README: all listed values are machine-learned estimates of what the stated method would give and should not be cited as calculations or measurements. Some random noise has been added.

When substitutional aluminum at the interface that Si(100) forms with Cr (bcc) (remark: an idealized interface) is treated with ML-predicted r²SCAN, the bulk-to-interface segregation energy is -1.56 eV.
Q: What is the ML-predicted r²SCAN interfacial work of separation for W(110) in contact with rock salt-type TaN(110) across an interface containing a sheet density of 9.8e14 phosphorus atoms per cm² (remark: not checked against measurements)? A: 2.7 J/m².
Property: relaxed adhesion energy (work per area to split the interface, minimized over which surface keeps the impurity); system: an overlayer of In(101) on 4H-type SiC(112̄0) with an amount of aluminum equivalent to 1.08 ML at the buried interface (remark: not checked against measurements); ML-predicted r²SCAN value: 1.1 J/m².
What does ML-predicted r²SCAN give for the energy of segregation (dopant at the optimal interface site minus dopant in the semiconductor) of the S_i defect at the junction of YRh₂ (relaxed from COD 1537870) and Si(100) (remark: an idealized interface)? -1.6 eV.
Within ML-predicted HSE, the binding energy E_b for neutral pair from neutral constituents (> 0 is attractive) for Mn at the Si position complexed with Sb at the Si position in zinc-blende SiGe (F-43m, No. 216, ordered alloy) comes to about 1.63 eV.
ML-predicted r²SCAN predicts the interfacial segregation energy (energy at the preferred interface site, taking the semiconductor interior as zero) for the Pt_i defect at the interface of PtGa₂ (fluorite type) on Si(111) (remark: an idealized interface) to be -1.6 eV.
Note that the ML-predicted r²SCAN segregation energy (best interface site versus semiconductor bulk, negative values favour pile-up) for nitrogen on the Si sublattice placed at the NiB (relaxed from COD 9008947)-on-Si(100) interface (remark: an idealized interface) is -1.94 eV.
Based on ML-predicted r²SCAN, the dopant segregation energy for arsenic on a host lattice site at the ScRh₃ (relaxed from COD 2310176)/Si(110) interface (remark: an idealized interface) is estimated at -1.3 eV.
For Ce(111) on C54-type TiSi₂(111) with carbon at a dose of 4.5e14 cm^-2 where the two meet (remark: not checked against measurements), the relaxed adhesion energy (work per area to split the interface, minimized over which surface keeps the impurity) at the ML-predicted r²SCAN level of theory is 1.9 J/m².
According to ML-predicted r²SCAN, the bulk-to-interface transfer energy (dopant energy at the best interface site minus that in the semiconductor) for the molybdenum interstitial at the interface that SiGe(110) forms with Pt₃Si (remark: an idealized interface) equals -1.83 eV.
For Ni(i)-F(O) in tetragonal germanium dioxide, the binding energy (neutral pair from neutral constituents, energy cost of separating the pair) at the ML-predicted HSE level of theory is about -0.20 eV.
[ML-predicted r²SCAN] The interface segregation energy (lowest-energy interface site minus semiconductor bulk site) for one molybdenum atom in an interstitial position at the buried interface of Be-covered Ge(110) (remark: an idealized interface) is -3.2 eV.
